Estimates only: a machine-learned model predicted what each named method would give, and no value below is a calculation or measurement. Some random noise has been added.

If you need the Eb (neutral pair from neutral constituents, positive means attraction) for the tellurium–chlorine complex (Te_As–Cl_As) in zinc-blende boron arsenide, ML-estimated HSE gives about 0.7 eV.
ML-estimated HSE | the Nb–Li complex (Nb_Al–Liᵢ) in 2H-AlN | binding energy (positive if they attract) (between neutral defects) | about 0.9 eV
If you need the binding energy for neutral pair from neutral constituents (energy released on pairing) for the $\mathrm{Sc_{i}}$–$\mathrm{Mo_{i}}$ center in anatase O$_2$Ti (I4$_1$/amd, no. 141), ML-estimated HSE gives about 0.0 eV.
Entry for Ag on B's site next to interstitial Na in cubic BAs (F-43m): ML-estimated HSE E<sub>bind</sub> for neutral defects (positive if bound) = 2.4 eV.
Turning to the complex formed by a Cl-on-C substitution and a vanadium-on-Si substitution in 4H-SiC, the ML-estimated HSE binding energy (positive if they attract) (between neutral defects) amounts to about 2.0 eV.
Here the pair binding energy (neutral defects, energy cost of separating the pair) for Zr replacing B paired with the Cu interstitial in zinc-blende boron arsenide is given by ML-estimated HSE as about 1.6 eV.
The ML-estimated HSE value of the binding energy (separated minus paired, all defects neutral) for the nickel-on-Mo substitution and tantalum on the Mo sublattice on neighbouring sites in ML MoSe<sub>2</sub> is 1.09 eV.
Q: What is the ML-estimated HSE E_b for neutral defects (energy cost of separating the pair) for Cr_Ga–Ni_i in zinc-blende gallium(III) phosphide (F-43m, No. 216)? A: 1.0 eV.
Based on ML-estimated HSE, the binding energy (positive if they attract) (between neutral defects) for the (Zn_Ce–Sc_Ce) defect complex in ceria (CeO₂) is estimated at 0.1 eV.
